Surrogate-model predictions

estimated HSE06 predicts that the ($\mathrm{Mg_{Ga}}$–$\mathrm{Na_{i}}$) defect complex in monoclinic Ga$_{2}$O$_{3}$ has a binding energy for Fermi level at the conduction band minimum (energy released on pairing) of 0.62 eV.
ML-estimated HSE06 predicts that the ($\mathrm{K_{Zr}}$–$\mathrm{S_{O}}$) defect complex in monoclinic ZrO$_{2}$ has a binding energy for $\mathrm{K_{Zr}}^{×}$ + $\mathrm{S_{O}}^{••••}$ → ($\mathrm{K_{Zr}}$-$\mathrm{S_{O}}$)$^{••••}$ (energy released on pairing) of 3.96 eV.
ML-predicted HSE06 predicts that the ($\mathrm{v_{Si}}$–$\mathrm{H_{i}}$) defect complex in quartz (SiO$_{2}$) (P3$_{2}$21, No. 154) has a binding energy for $\mathrm{v_{Si}}$′′ + $\mathrm{H_{i}}$′ → ($\mathrm{v_{Si}}$-$\mathrm{H_{i}}$)′′′ (energy released on pairing) of 4.68 eV.
ML-predicted HSE06 gives the ($\mathrm{Ge_{Sn}}$–$\mathrm{Ge_{Sn}}$) defect complex in rutile SnO$_{2}$ (P4$_{2}$/mnm, No. 136) a binding energy for $\mathrm{Ge_{Sn}}^{×}$ + $\mathrm{Ge_{Sn}}^{•}$ → ($\mathrm{Ge_{Sn}}$-$\mathrm{Ge_{Sn}}$)$^{•}$ (energy released on pairing) of 0.15 eV.
estimated HSE06 predicts that the ($\mathrm{Cl_{O}}$–$\mathrm{v_{Mg}}$) defect complex in B1 MgO has a binding energy for $\mathrm{Cl_{O}}^{•}$ + $\mathrm{v_{Mg}}$′ → ($\mathrm{Cl_{O}}$-$\mathrm{v_{Mg}}$)$^{×}$ (energy released on pairing) of 1.86 eV.
ML-estimated HSE06 gives Hf on Y's site next to Li on Y's site in cubic Y2O3 (Ia-3) a binding energy for $\mathrm{Hf_{Y}}^{×}$ + $\mathrm{Li_{Y}}$′′ → ($\mathrm{Hf_{Y}}$-$\mathrm{Li_{Y}}$)′′ (energy released on pairing) of 0.31 eV.
ML-HSE06 predicts that the ($\mathrm{N_{O}}$–$\mathrm{Si_{O}}$) defect complex in monoclinic HfO$_{2}$ (P2$_{1}$/c, No. 14) has a binding energy for $\mathrm{N_{O}}$′ + $\mathrm{Si_{O}}^{×}$ → ($\mathrm{N_{O}}$-$\mathrm{Si_{O}}$)′ (energy released on pairing) of 1.04 eV.
estimated HSE06 predicts that the ($\mathrm{v_{O}}$–$\mathrm{C_{i}}$) defect complex in corundum (Al$_{2}$O$_{3}$) has a binding energy for $\mathrm{v_{O}}^{••}$ + $\mathrm{C_{i}}^{•}$ → ($\mathrm{v_{O}}$-$\mathrm{C_{i}}$)$^{•••}$ (energy released on pairing) of 0.8 eV.
surrogate HSE06 gives the ($\mathrm{F_{i}}$–$\mathrm{Si_{i}}$) defect complex in Si-I a binding energy for neutral defects (energy released on pairing) of 2.1 eV.
ML-predicted HSE06 gives the ($\mathrm{C_{N}}$–$\mathrm{Zr_{Ga}}$) defect complex in wurtzite GaN a binding energy for $\mathrm{C_{N}}$′ + $\mathrm{Zr_{Ga}}^{•}$ → ($\mathrm{C_{N}}$-$\mathrm{Zr_{Ga}}$)$^{×}$ (energy released on pairing) of 0.5 eV.
surrogate HSE06 gives Ba on In's site next to Ti on In's site in zinc-blende InP (F-43m) a binding energy for $\mathrm{Ba_{In}}^{×}$ + $\mathrm{Ti_{In}}^{•}$ → ($\mathrm{Ba_{In}}$-$\mathrm{Ti_{In}}$)$^{•}$ (energy released on pairing) of 0.38 eV.
ML-HSE06 gives the ($\mathrm{Ga_{B}}$–$\mathrm{Li_{B}}$) defect complex in cubic BAs (F$\bar{4}$3m, No. 216) a binding energy for $\mathrm{Ga_{B}}^{×}$ + $\mathrm{Li_{B}}$′′ → ($\mathrm{Ga_{B}}$-$\mathrm{Li_{B}}$)′′ (energy released on pairing) of -0.07 eV.
estimated HSE06 predicts that the ($\mathrm{Cu_{Zn}}$–$\mathrm{Si_{O}}$) defect complex in B4 ZnO has a binding energy for Fermi level in the middle of the gap (energy released on pairing) of 0.87 eV.
ML-predicted HSE06 predicts that the ($\mathrm{Sr_{Ga}}$–$\mathrm{Na_{i}}$) defect complex in cubic GaAs has a binding energy for $\mathrm{Sr_{Ga}}$′ + $\mathrm{Na_{i}}^{•}$ → ($\mathrm{Sr_{Ga}}$-$\mathrm{Na_{i}}$)$^{×}$ (energy released on pairing) of 0.49 eV.
ML-HSE06 predicts that the ($\mathrm{Sn_{Si}}$–$\mathrm{Zr_{Si}}$) defect complex in beta-Si$_{3}$N$_{4}$ has a binding energy for $\mathrm{Sn_{Si}}^{×}$ + $\mathrm{Zr_{Si}}^{×}$ + h⁺ → ($\mathrm{Sn_{Si}}$-$\mathrm{Zr_{Si}}$)$^{•}$ (energy released on pairing) of -0.09 eV.
ML-HSE06 predicts that La on C's site next to Mg on Si's site in 4H-SiC (P63mc) has a binding energy for Fermi level at the conduction band minimum (energy released on pairing) of -0.2 eV.